## Sr-terminated orthorhombic perovskite-type SrZrO3 (010) covered by Bi (0001)
ML-r²SCAN+rVV10 results
remark: this method failed a lab check
work of separation: 0.35 J m⁻²

## Al-terminated 211 MAX-type V2AlC (0001) covered by Sn (100)
ML-r²SCAN+rVV10 results
remark: this method failed a lab check
work of separation: 1.57 J m⁻²

## Ta-terminated aluminium diboride-type TaB2 (0001) covered by RuAl (110)
ML-r²SCAN+rVV10 results
remark: this method failed a lab check
work of separation: 5.38 J m⁻²

## andalusite-type Al2SiO5 (101) covered by K (110)
ML-r²SCAN+rVV10 results
remark: this method failed a lab check
work of separation: 0.59 J m⁻²